# Output of a DFT surrogate for real and hypothetical materials (not simulated directly)

CaClO2Y (space group C2/m)
functional: ML-QSGW
predicted band gap: 8.10 eV

BeCdSe2 (space group R3m)
functional: ML-G0W0 with spin-orbit coupling
predicted band gap: 2.67 eV

ordered Rb0.5K1.5NaBi (space group P3m1)
functional: ML-HSE06 hybrid DFT
predicted band gap: 0.40 eV

F7ScZr (space group P2_1)
functional: ML-PBE0
predicted band gap: 9.07 eV

C14Rb3 (space group P-1)
functional: ML-HSE06 hybrid DFT
predicted band gap: 0.00 eV

Li2NbO3 (space group C2/m)
functional: ML-HSE06 hybrid DFT
predicted band gap: 1.48 eV

Sr3Pt2ScO9 (space group R3)
functional: ML-HSE06 hybrid DFT
predicted band gap: 0.00 eV

ZrSi2O6 (space group C2/c)
functional: ML-HSEsol
predicted band gap: 6.95 eV

H12Ni3Sr4 (space group Im-3m)
functional: ML-HSE06 hybrid DFT
predicted band gap: 0.00 eV

CsNaLi4Se2S (space group P4/nmm)
functional: ML-HSE06 hybrid DFT
predicted band gap: 3.55 eV

Ag6O6ScY (space group C2)
functional: ML-HSE06 hybrid DFT
predicted band gap: 1.94 eV

MgIn2TeO6 (space group C2/c)
functional: ML-HSE06 hybrid DFT
predicted band gap: 3.34 eV

Cl8GdK6 (space group Fm-3m)
functional: ML-HSE06 hybrid DFT
predicted band gap: 1.01 eV

As7IMg2 (space group P2_13)
functional: ML-HSE06 hybrid DFT
predicted band gap: 2.16 eV

LaPt2Si (space group R-3m)
functional: ML-HSE06 hybrid DFT
predicted band gap: 0.00 eV

Li6Sn2ZnSi3Se12 (space group Pmn21)
functional: ML-HSE06 hybrid DFT
predicted band gap: 2.59 eV

RhSTe2Y4 (space group P2/m)
functional: ML-HSE06 hybrid DFT
predicted band gap: 0.00 eV

Be10HfN10Sc2 (space group I4/m)
functional: ML-HSE06 hybrid DFT
predicted band gap: 2.69 eV

GeP2Sr5 (space group Pna2_1)
functional: ML-HSE06 hybrid DFT
predicted band gap: 0.94 eV

ordered Na0.5Li0.5CaCl3 (space group R3)
functional: ML-HSE06 hybrid DFT
predicted band gap: 7.09 eV

Ga16O32PbSn7 (space group Cm)
functional: ML-HSE06 hybrid DFT
predicted band gap: 3.28 eV

Lu2O7Pb4 (space group Pa-3)
functional: ML-HSE06 hybrid DFT
predicted band gap: 3.25 eV

Ac2Al6FNO10 (space group P2/m)
functional: ML-HSE06 hybrid DFT
predicted band gap: 4.70 eV

LaNb2O6 (space group Pmm2)
functional: ML-HSE06 hybrid DFT
predicted band gap: 0.08 eV